Surrogate-model predictions

{"compound": "diamond cubic Si", "system": "interstitial N and the Ag_Si substitutional defect on neighbouring sites", "method": "ML-HSE06", "binding energy of the neutral pair [eV]": 1.45}
{"compound": "monoclinic ZrO2", "system": "K-on-Zr substitution with K on the Zr sublattice as its nearest neighbour", "method": "surrogate HSE06", "remark": "shallow levels aren't counted", "charge transition level (+1/0) below the conduction band minimum [eV]": 4.42}
{"compound": "HfO2", "space_group": "Pca21", "system": "W_Hf substitutional defect paired with Ca occupying one Hf site at nearest-neighbour distance", "method": "ML-estimated HSE06", "remark": "shallow levels aren't counted", "-3/-5 level, VBM-referenced [eV]": 5.45}
{"compound": "bixbyite In2O3", "space_group": "Ia-3", "system": "C in place of one In atom next to Se in place of one O atom", "method": "ML-estimated HSE06", "binding energy of the pair in charge state +1 [eV]": 1.54}
{"compound": "α-quartz SiO2", "space_group": "P3221", "system": "Br on O's site next to Te on O's site", "method": "ML-estimated HSE06", "remark": "shallow levels aren't counted", "energy of the +3/+2 transition below the conduction band bottom [eV]": 7.53}
{"compound": "4H-SiC", "system": "F atom at an interstitial site beside Zn in place of one C atom", "method": "ML-HSE06", "pair binding energy (Zn_C(+1) + F_i(+1) → Zn_C–F_i(+2)) [eV]": 1.52}
{"compound": "hexagonal GaN", "system": "1NN complex of the Hf_Ga substitutional defect with a single Sn atom replacing Ga", "method": "surrogate HSE06", "charge-conserving binding energy for Hf_Ga(+1) + Sn_Ga(+1) + e⁻ → Hf_Ga–Sn_Ga(+1) [eV]": -0.33}
{"compound": "BN", "system": "Cd(i), q = +2, zinc-blende", "method": "surrogate r2SCAN", "long-range migration barrier [eV]": 1.38}